Rough figures, taken from calculations and perturbed at random

When the +3 state of interstitial Fe atoms in Al2O3 (R-3c) (corundum, unpaired electrons: 1) is calculated with approximate HSE06 (remark: 1 of the search's elastic bands or relaxations gave no result, which could hide a lower path; If the spin changes on the way, to 3 unpaired electrons, the barrier in r2SCAN in the smaller cell could be as low as 3.35 eV; If the spin changes on the way, to 5 unpaired electrons, the barrier in r2SCAN could be as low as 2.87 eV; In HSE06 the form with 5 unpaired electrons is 0.38 eV lower, and its own barrier is 2.80 eV), the kinetic barrier to long-range diffusion (along [0 0 1]) is 3.11 eV.
We ran approximate HSE06 on Be on Ga's site next to S on O's site in monoclinic Ga2O3 and found that its binding energy of the complex formed via Be_Ga(-1) + S_O(+2) → Be_Ga–S_O(+1) is 1.52 eV.
When Pd migration by the interstitial mechanism in HfO2 (P21/c) (monoclinic, charge 0) is calculated with approximate r2SCAN, the activation energy for migration (within the (1 0 0) plane) is 2.57 eV.
We ran approximate HSE06 on the O_C substitutional defect and a single Ti atom replacing Si side by side in 4H-SiC and found that its ε(0/-1) − E_V is 2.45 eV.